{"formula": "cubic YSc3O6", "sg": "Ia-3", "case": "Hf incorporated on the Y sublattice (Hf_Y)", "xc": "ML-DD-RSH-CAM", "remark": "further charges may be stable", "trap level Et − Ev (0/+) [eV]": 6.13}
{"formula": "Ga27As26N", "sg": "P1", "case": "I on N's site", "xc": "ML-DD-RSH-CAM", "remark": "further charges may be stable", "trap level Et − Ev (0/+) [eV]": 1.11}
{"formula": "tetragonal HgBeSe2", "sg": "I-42d", "case": "Te incorporated on the Se sublattice (Te_Se)", "xc": "ML-r2SCAN with HSE06 band edges", "remark": "further charges may be stable", "trap level Et − Ev (0/+) [eV]": 0.08}
{"formula": "Ca2Sb2O7", "sg": "Imma", "case": "La on Ca's site", "xc": "ML-DD-RSH-CAM", "remark": "further charges may be stable", "trap level Et − Ev (0/+) [eV]": 5.37}
{"formula": "Rb3SrLiGa3As4", "sg": "P-1", "case": "As vacancy", "xc": "ML-DD-RSH-CAM", "remark": "further charges may be stable", "trap level Et − Ev (0/+) [eV]": 1.08}
{"formula": "orthorhombic scandium vanadate", "sg": "Cmcm", "case": "Si incorporated on the vanadium sublattice (Si_V)", "xc": "ML-r2SCAN with HSE06 band edges", "remark": "further charges may be stable", "trap level Et − Ev (0/+) [eV]": 0.80}
{"formula": "orthorhombic scandium(III) selenide", "sg": "Fddd", "case": "Zr incorporated on the Sc sublattice (Zr_Sc)", "xc": "ML-r2SCAN with HSE06 band edges", "remark": "further charges may be stable", "trap level Et − Ev (0/+) [eV]": 1.40}
{"formula": "BaP3", "sg": "C2/m", "case": "Ge on P's site", "xc": "ML-HSE06", "remark": "further charges may be stable", "trap level Et − Ev (0/+) [eV]": 0.13}
{"formula": "orthorhombic ordered Mg0.8Zn0.2O", "sg": "Cmcm", "case": "Al incorporated on the Mg sublattice (Al_Mg)", "xc": "ML-HSE06", "remark": "further charges may be stable", "trap level Et − Ev (0/+) [eV]": 5.15}
{"formula": "tetragonal LiBeP", "sg": "P4/nmm", "case": "Ce incorporated on the Li sublattice (Ce_Li)", "xc": "ML-HSE06", "remark": "further charges may be stable", "trap level Et − Ev (0/+) [eV]": 1.58}
{"formula": "barium tungstate-II", "case": "H interstitial (H_i)", "xc": "ML-r2SCAN with HSE06 band edges", "remark": "further charges may be stable", "trap level Et − Ev (0/+) [eV]": 3.89}
{"formula": "tetragonal Ba2HfO4", "sg": "I4/mmm", "case": "N incorporated on the O sublattice (N_O)", "xc": "ML-r2SCAN with HSE06 band edges", "remark": "further charges may be stable", "trap level Et − Ev (0/+) [eV]": 1.35}
{"formula": "monoclinic YMoN3", "sg": "P21/m", "case": "vacant Mo site (Va_Mo)", "xc": "ML-HSE06", "remark": "further charges may be stable", "trap level Et − Ev (0/+) [eV]": 1.84}
{"formula": "tetragonal strontium magnesium tungstate", "sg": "I4/m", "case": "Fe incorporated on the Mg sublattice (Fe_Mg)", "xc": "ML-r2SCAN with HSE06 band edges", "remark": "further charges may be stable", "trap level Et − Ev (0/+) [eV]": 3.29}
{"formula": "monoclinic SrTeSe2", "sg": "Pm", "case": "H interstitial (H_i)", "xc": "ML-HSE06", "remark": "further charges may be stable", "trap level Et − Ev (0/+) [eV]": 0.95}
{"formula": "K2Na2BeP2", "sg": "C2/m", "case": "P vacancy", "xc": "ML-r2SCAN with HSE06 band edges", "remark": "further charges may be stable", "trap level Et − Ev (0/+) [eV]": 1.90}